Neural-network predictions for real and hypothetical materials.

When cubic As3CuN [Pm-3m] is calculated with ML-DFT (PBEsol), the phonon-limited resistivity at 300 K is 29.5 μΩ cm.
When Se-site F (FSe) in orthorhombic Ga2Se3 (gallium sesquiselenide) [Pbcn] (under the most favorable growth conditions for the defect) is calculated with ML-r2SCAN with HSE06 band edges (remark: further charges may be stable), the formation energy with Fermi level in mid gap is 1.09 eV.